# Neural-network predictions for materials that may not exist (not simulated directly)

ML-r2SCAN meta-GGA predicts that Mg4TeAl (space group C2/c) has a bulk modulus of 39.5 GPa.